The numbers that follow are not calculations or measurements: all are machine-learned estimates of what the specified method would give. Some random noise has been added.

Property: total cluster binding energy; system: a cluster of two Be and one S substituted next to a vacancy in diamond cubic silicon (Fd-3m, cubic) (remark: all defects neutral); ML-estimated HSE06 value: 6.31 eV.
Estimated relaxed work of adhesion for the Sn(100)/ZnWO4(010) stack with 4.4 atoms/nm² of Cr between the layers (remark: this method failed a lab check: a work of adhesion's change between two substrates) (ML-estimated r2SCAN+rVV10): about 0.65 J/m^2.
Using ML-estimated HSE06, we find that the full dissociation energy (cost of separating the cluster into a vacancy and individual dopants, all neutral) for a cluster of two Te and one Ga substituted next to a vacancy in diamond-cubic Ge (Fd-3m) is 4.8 eV.
We consider one Be atom in place of a host Si atom sitting between the Y5Sn3 film and the Si(100) surface (remark: an idealized interface), for which the ML-estimated r²SCAN interfacial segregation energy (energy at the preferred interface site, taking the semiconductor interior as zero) is -1.77 eV.
For the binding energy of the complex (neutral pair from neutral constituents, isolated defects minus complex) for Ga on Ge's site next to Ta on Ge's site in diamond-cubic Ge (Fd-3m), the ML-estimated HSE06 value is about 0.6 eV.
We report the ML-estimated HSE06 E$_{bind}$ (neutral defects, positive means attraction) for the (Nb$_{\mathrm{Ca}}$ + V$_{\mathrm{F}}$) complex in CaF$_2$ (Fm-3m) as -0.87 eV.
Note on Li on Ge's site next to interstitial Ru in diamond-cubic Ge (Fd-3m): binding energy (positive if they attract) (between neutral defects) with ML-estimated HSE06 is 2.0 eV.
The segregation energy (energy change on moving the dopant from inside the semiconductor to its most stable interface site) that ML-estimated r²SCAN assigns to the B interstitial at the junction of Hf2Au and SiGe(110) (remark: an idealized interface) is about -4.4 eV.
What does ML-estimated r²SCAN give for the segregation energy (best interface site versus semiconductor bulk, negative values favour pile-up) of the LaIr2/Ge(100) heterointerface hosting P on a host lattice site (remark: an idealized interface)? -1.7 eV.
